C19H13N3 [P-1]
functional: ML-r2SCANh
total (electronic + ionic) dielectric constant: 3.91

CuVO3F [P1]
functional: ML-r2SCAN and HSE06
total (electronic + ionic) dielectric constant: 18.0

In2TiO5 [Cmc21]
functional: ML-r2SCAN meta-GGA
total (electronic + ionic) dielectric constant: 17.4

RbNiF3 (rubidium nickel trifluoride) [I4/mcm]
functional: ML-r2SCAN and HSE06
total (electronic + ionic) dielectric constant: 5.75

AuPS4 [P-1]
functional: ML-r2SCAN and r2SCAN+rVV10
total (electronic + ionic) dielectric constant: 6.6

SrGaRhF8 [C2/m]
functional: ML-r2SCAN and HSE06
total (electronic + ionic) dielectric constant: 6.7

Ca4CdS5 [R3m]
functional: ML-r2SCAN meta-GGA
total (electronic + ionic) dielectric constant: 7.0

Mg2GeZrN4 [Pmn21]
functional: ML-r2SCANh
total (electronic + ionic) dielectric constant: 10.2

Cs4BTe12As3S4 [P4/ncc]
functional: ML-r2SCAN and r2SCAN+rVV10
total (electronic + ionic) dielectric constant: 12.9

Mg3P2 (trimagnesium diphosphide) [P63/mmc]
functional: ML-r2SCAN meta-GGA
total (electronic + ionic) dielectric constant: 17.5

Mg3B2N4 [Cmc21]
functional: ML-r2SCAN meta-GGA
total (electronic + ionic) dielectric constant: 8.6

YScMoO6 [P-31c]
functional: ML-r2SCAN meta-GGA
total (electronic + ionic) dielectric constant: 44.1

Ba2NbSbO6 [C2/m]
functional: ML-r2SCAN+U and HSE06
total (electronic + ionic) dielectric constant: 65.0

Cs2Mn3Se4 [Ibam]
functional: ML-r2SCAN and r2SCAN+rVV10
total (electronic + ionic) dielectric constant: 7.7

SrAlIO6 [P-31c]
functional: ML-r2SCAN meta-GGA
total (electronic + ionic) dielectric constant: 8.5

KNiIO6 [P312]
functional: ML-r2SCAN meta-GGA
total (electronic + ionic) dielectric constant: 7.6

Gd2CaHfO6 [Ibca]
functional: ML-r2SCAN, with HSE06's ε∞
total (electronic + ionic) dielectric constant: 15.1

Ba3Mn2TiO9 [R-3m]
functional: ML-HSE06 hybrid DFT
total (electronic + ionic) dielectric constant: 34.2

Li3PdRu2I3O18 [P-31c]
functional: ML-r2SCAN meta-GGA
total (electronic + ionic) dielectric constant: 13.6

ScNb3O9 [C2/c]
functional: ML-r2SCAN meta-GGA
total (electronic + ionic) dielectric constant: 9.2

Ba3HfSe5 [C2/m]
functional: ML-r2SCAN meta-GGA
total (electronic + ionic) dielectric constant: 23.4

Ba3InS4Br [I4/mcm]
functional: ML-r2SCAN and r2SCAN+rVV10
total (electronic + ionic) dielectric constant: 17.2

Ca2Fe2O5 (dicalcium ferrite) [Pbcm]
functional: ML-r2SCAN+U and HSE06
total (electronic + ionic) dielectric constant: 18.4

K5AlO4 [Pca21]
functional: ML-r2SCAN meta-GGA
total (electronic + ionic) dielectric constant: 8.0